# Values estimated by a neural network (not first-principles results)

Formula; Theory; Remark; ΔEf [eV/atom]
glassy Al81O19 (2.358 g/cm3); ML-r2SCAN+rVV10; a learned potential made the glass; -0.8
glassy HfO2/Y2O3-doped ZrO2 (14.8 mol% HfO2 and 5.8 mol% Y2O3); ML-r2SCAN+rVV10; a learned potential made the glass; -3.7
amorphous Zn80Mg13S7 oxide; ML-r2SCAN+rVV10; a learned potential made the glass; -1.8
glassy Nb2O5-In2O3-SiO2 (33.3 mol% SiO2 and 20 mol% In2O3, balance Nb2O5); ML-r2SCAN+rVV10; a learned potential made the glass; -2.7